{"formula": "CaCu2Zn5", "sg": "Immm", "xc": "ML-r2SCAN", "phonon-limited resistivity at 300 K [μΩ cm]": 10.5}
{"formula": "3C-silver", "case": "single silicon impurity atom", "xc": "ML-r2SCAN", "heat of solution from its element [eV]": 0.88}